Q: What does ML-r²SCAN+rVV10 give for monoclinic Sr2Mg2SbPO [C2/c, No. 15] (at 300 K)?
A: The median heat-carrier speed is 2.63 km s⁻¹.

Task: estimate the ML-DFT (r2SCAN) result for orthorhombic Rb2TiO3(SeO3) [Pnma, No. 62] (at 300 K).
Answer: median heat-carrier speed 1.81 km s⁻¹

Task: estimate the ML-DFT (r2SCAN) result for rhombohedral Ca6N2Te3 [R-3c, No. 167] (at 300 K).
Answer: median heat-carrier speed 2.56 km s⁻¹

Q: What does ML-DFT (r2SCAN) give for triclinic Nd2Cu(SO4)2(TiO3)2 [P-1, No. 2] (at 300 K)?
A: The median heat-carrier speed is 2.65 km s⁻¹.

Task: estimate the ML-DFT (r2SCAN) result for triclinic Ac4ThAg2Se2N2F8 [P-1, No. 2] (at 300 K).
Answer: median heat-carrier speed 1.84 km s⁻¹

Task: estimate the ML-DFT (r2SCAN) result for orthorhombic ZrO(CO3) [Pnma, No. 62] (at 300 K).
Answer: median heat-carrier speed 3.10 km s⁻¹

Q: What does ML-DFT (r2SCAN) give for monoclinic Mg4Zn8Se15 (magnesium zinc selenide) [C2, No. 5] (at 300 K)?
A: The median heat-carrier speed is 2.03 km s⁻¹.

Q: What does ML-DFT (r2SCAN) give for cubic Ba2ScPO6 [Fm-3m, No. 225] (at 300 K)?
A: The median heat-carrier speed is 3.66 km s⁻¹.

Task: estimate the ML-r²SCAN+rVV10 result for orthorhombic CsDy2Cl7 (cesium dysprosium chloride) [Pnma, No. 62] (at 300 K).
Answer: median heat-carrier speed 1.44 km s⁻¹

Task: estimate the ML-DFT (r2SCAN) result for BaSrV2O7 [Pnma] (at 300 K).
Answer: median heat-carrier speed 1.77 km s⁻¹

Q: What does ML-DFT (r2SCAN) give for orthorhombic ordered Sr0.5Ca0.5Sc2TiS6 [Cmcm, No. 63] (at 300 K)?
A: The median heat-carrier speed is 2.53 km s⁻¹.

Task: estimate the ML-DFT (r2SCAN) result for orthorhombic BeAlRhSe4 (beryllium aluminum rhodium selenide) [Imma, No. 74] (at 300 K).
Answer: median heat-carrier speed 2.77 km s⁻¹

Q: What does ML-r²SCAN+rVV10 give for triclinic RaAl4Te7 (radium aluminum telluride) [P-1, No. 2] (at 300 K)?
A: The median heat-carrier speed is 1.177 km s⁻¹.

Task: estimate the ML-DFT (r2SCAN) result for YHf2F11 [Ibam] (at 300 K).
Answer: median heat-carrier speed 2.36 km s⁻¹

Q: What does ML-DFT (r2SCAN) give for monoclinic Cu2MgGaSe2S2 [C2, No. 5] (at 300 K)?
A: The median heat-carrier speed is 2.35 km s⁻¹.

Task: estimate the ML-r²SCAN+U+rVV10 result for tetragonal Fr4Mn3Cl10 (francium manganese chloride) [I4/mmm, No. 139] (at 300 K).
Answer: median heat-carrier speed 1.55 km s⁻¹